Machine-learning estimates, not calculations

Formula	Space group	System	Method	Remark	Result
monoclinic gallium sesquioxide	-	$\mathrm{As_{O}}$–$\mathrm{Be_{i}}$ pair	surrogate HSE06	shallow levels aren't counted	transition level above valence band (+5/+3) 1.22 eV
bixbyite diindium trioxide	Ia$\bar{3}$, no. 206	$\mathrm{Zn_{In}}$–$\mathrm{Be_{i}}$ pair	surrogate HSE06	-	binding energy (positive if they attract) (Zn_In(0) + Be_i(+2) → Zn_In–Be_i(+2)) 0.69 eV
elemental silicon (Si)	-	$\mathrm{Pd_{Si}}$–$\mathrm{V_{Si}}$ pair	ML-predicted HSE06	-	binding energy (positive if they attract) (Fermi level at mid-gap) 2.93 eV
tetragonal strontium titanium trioxide	I4/mcm, no. 140	I interstitial migration, q = -1	estimated r2SCAN	-	migration barrier 1.25 eV
zinc monoxide (ZnO)	-	vacancy-assisted diffusion of substitutional Mn on Zn sites, q = 0	surrogate r2SCAN	-	migration barrier 1.48 eV
alpha-tin(II) oxide	P4/nmm, no. 129	$\mathrm{Zn_{Sn}}$–$\mathrm{Cu_{i}}$ pair	surrogate HSE06	-	binding energy (positive if they attract) (between neutral defects) 0.8 eV
hexagonal boron nitride	-	$\mathrm{Si_{B}}$–$\mathrm{Ni_{i}}$ pair	ML-HSE06	-	binding energy (positive if they attract) (Fermi level at the valence band's top) -1.36 eV
θ-aluminum(III) oxide	-	$\mathrm{N_{O}}$–$\mathrm{W_{Al}}$ pair	estimated HSE06	-	binding energy (positive if they attract) (N_O(0) + W_Al(+2) → N_O–W_Al(+2)) 2.28 eV
3C-carborundum	-	$\mathrm{Be_{C}}$–$\mathrm{O_{Si}}$ pair	estimated HSE06	-	binding energy (positive if they attract) (Fermi level at the valence band's top) 2.49 eV
baddeleyite (zirconium(IV) oxide)	-	$\mathrm{As_{O}}$–$\mathrm{Cr_{i}}$ pair	ML-predicted HSE06	shallow levels aren't counted	transition level above valence band (0/-1) 4.13 eV
zinc-blende boron monoarsenide	F$\bar{4}$3m, no. 216	Ta interstitial migration, q = 0	ML-r2SCAN	-	migration barrier 2.52 eV
monoclinic hafnium(IV) oxide	-	$\mathrm{Nb_{Hf}}$–$\mathrm{Ti_{Hf}}$ pair	estimated HSE06	shallow levels aren't counted	transition level below conduction band (-1/-2) 0.92 eV
anatase titanium(IV) oxide	I4$_{1}$/amd, no. 141	Mn interstitial migration, q = +2	surrogate r2SCAN	-	migration barrier 0.77 eV
gallium monoarsenide (GaAs)	-	$\mathrm{Ti_{Ga}}$–$\mathrm{Y_{Ga}}$ pair	ML-predicted HSE06	-	binding energy (positive if they attract) (Ti_Ga(+1) + Y_Ga(0) → Ti_Ga–Y_Ga(+1)) 0.1 eV
wurtzite GaN	P63mc	O on N's site next to Ta on Ga's site	ML-predicted HSE06	shallow levels aren't counted	transition level above valence band (+3/+2) 1.74 eV
beta-trisilicon tetranitride	-	$\mathrm{B_{Si}}$–$\mathrm{Na_{i}}$ pair	ML-estimated HSE06	shallow levels aren't counted	transition level below conduction band (+1/0) 5.52 eV